# Predictions of a model fitted to DFT for known or invented materials

formula; symmetry; system; functional; ionization energy [eV]
Mg2CaSe3 (magnesium calcium selenide); Fdd2; (111) surface, from the bulk band edges; ML-r2SCAN; 5.8
GaP7 (gallium phosphide); P21/c; (001) surface, from the bulk band edges; ML-r2SCAN; 5.3